ML-r²SCAN+rVV10 on a learned potential's paths gives V_Lu migration in Lu2OSe2 [P4/nmm, #129] (ion charge: 3, path: the easiest) an Em of 1.52 eV.